Surrogate-model predictions

HfC(100) grown on fcc Co(100) / estimated r2SCAN+rVV10 / work of separation (WoS): 3 J m⁻²
DyH$_2$(111) grown on hexagonal GaN(0001)A / estimated r2SCAN+rVV10 (remark: this method failed a lab check: work of separation) / work of separation (WoS): 2.8 J m⁻²
Pnma NiSi(111) on Pm-3m RbCaF3(100) / estimated r2SCAN+rVV10 (remark: this method failed a lab check: work of separation) / work of separation (WoS): 0.8 J m⁻²
SrMg(110) grown on SrS$_2$(001) / estimated r2SCAN+rVV10 (remark: this method failed a lab check: work of separation) / work of separation (WoS): 2.5 J m⁻²
Pa-3 PdAs2(100) on P4/nmm LaSF(001) / estimated r2SCAN+rVV10 (remark: this method failed a lab check: work of separation) / work of separation (WoS): 0.8 J m⁻²
C2/m NbSb2(10-1) on Fd-3m SrPd2(111) / estimated r2SCAN+rVV10 / work of separation (WoS): 1.8 J m⁻²
P-3m1 CaI2(0001) on P21 Te2O5(100) / estimated r2SCAN+rVV10 / work of separation (WoS): 0.3 J m⁻²
R-3m Bi(01-12) on R-3c Ti2O3(01-12) / estimated r2SCAN+rVV10 / work of separation (WoS): 0.8 J m⁻²